Estimates, from a fitted model

# ML-estimated modulus of elasticity [GPa]
Hf₃P | 188
Ta₀.₁₄Ti₂.₈₆AlC₂ | 296
La₃CN | 108
Cr₂Ta₃Na₂N₃ [Fm3̄m] | 239
Rb₂Li₅Co₇O₁₄ | 121
Ti₀.₁₂Nb₀.₈₈C | 497
Fe0.899Si1.73Al0.27 | 272
Sr₉B₆P₂O₂₁ | 91